Estimates from a network trained on simulations for materials that may not exist.

ML-r2SCAN and r2SCAN+rVV10 predicts that Cs3OCl (C2/c) has a maximum polar LO phonon wavenumber of 314 1/cm. ML-DD-RSH-CAM gives the hydrogen interstitial in argyrodite (Ag8GeS6) (remark: further charges may be stable) a transition level ε(+/0) measured down from the CBM of 0.02 eV. ML-r2SCAN meta-GGA predicts that PmTi2C (C2/m) has a cohesive energy (E_coh) of 5.78 eV per atom. ML-r2SCAN+U and HSE06 gives Cu4O7Au5 (P1) a maximum longitudinal piezoelectric stress coefficient of 0.25 C/m².